Values estimated by a neural network for real and hypothetical materials (not calculations):

crystal	space group	case	method	remark	result
WO(CuO4)	P2_12_12_1	-	ML-r2SCAN+U and HSE06	-	largest clamped film e31f 0.41 C/m²
orthorhombic GdTiO3	-	(010) face, from the bulk band edges	ML-r2SCAN+U	-	electron affinity 1.60 eV
CuGeNbSe3	Cm	vacant Cu site	ML-r2SCAN with HSE06 band edges	further charges may be stable	transition level below conduction band (0/-1) 0.63 eV
C16H24O6	P-1	-	ML-r²SCAN	-	hole polaron binding 214 meV
TiW4Al5	P4/mmm	-	ML-r²SCAN	-	permittivity at 633 nm (ε1) -3.5
Al2CuGe2	C2/m	-	ML-r²SCAN	-	Young's modulus 84 GPa
NaLa(CN2)2	P2_1/m	-	ML-r²SCAN	-	vibrational free energy (100 K) 95.5 meV/atom
YCrNbO7	R-3	-	ML-r2SCAN+rVV10	-	estimated least direct gap 2.70 eV